# Approximate values from a learned model for real and hypothetical materials (not calculations)

Crystal & Theory & Free energy of segregation to grain boundaries [eV] \\
\hline
boron in iridium at 850 K & ML-r2SCAN & -1.60 \\
F in Mo at 800 K & ML-r2SCAN & -2.64 \\
phosphorus in nickel at 800 K & ML-r2SCAN & -1.01 \\
lithium in tantalum at 550 K & ML-r2SCAN & -0.89 \\
Mg in Ni at 400 K & ML-r2SCAN & -0.61 \\
C in Rh at 600 K & ML-r2SCAN & -0.75 \\
selenium in iridium at 550 K & ML-r2SCAN & -1.42 \\
calcium in titanium at 850 K & ML-r2SCAN & -0.31 \\
lithium in iridium at 900 K & ML-r2SCAN & -0.34 \\
vanadium in tungsten at 450 K & ML-r2SCAN & -0.21 \\
potassium in nickel at 800 K & ML-r2SCAN & -1.98 \\
hydrogen in ruthenium at 400 K & ML-r2SCAN & -0.53 \\
S in Ta at 600 K & ML-r2SCAN & -2.33 \\
nitrogen in iridium at 600 K & ML-r2SCAN & -1.17 \\
In in Ta at 900 K & ML-r2SCAN & -0.34 \\
lanthanum in titanium at 450 K & ML-r2SCAN & -0.47 \\
scandium in copper at 550 K & ML-r2SCAN & -0.83 \\
zinc in aluminum at 550 K & ML-r2SCAN & -0.16 \\
niobium in titanium at 650 K & ML-r2SCAN & -0.26 \\
antimony in titanium at 550 K & ML-r2SCAN & -0.31 \\
oxygen in nickel at 650 K & ML-r2SCAN & -1.30 \\
barium in palladium at 600 K & ML-r2SCAN & -1.44 \\
Br in Co at 700 K & ML-r2SCAN & -1.20 \\
potassium in ruthenium at 450 K & ML-r2SCAN & -1.76 \\
selenium in nickel at 550 K & ML-r2SCAN & -0.92 \\
Ru in hcp Co at 400 K & ML-r2SCAN & -0.20 \\
osmium in molybdenum at 700 K & ML-r2SCAN & -0.88 \\
Sn in Rh at 900 K & ML-r2SCAN & -0.52 \\
manganese in molybdenum at 550 K & ML-r2SCAN & -0.40 \\
magnesium in copper at 650 K & ML-r2SCAN & -0.46 \\
titanium in copper at 750 K & ML-r2SCAN & -0.43 \\
technetium in iridium at 800 K & ML-r2SCAN & -0.06 \\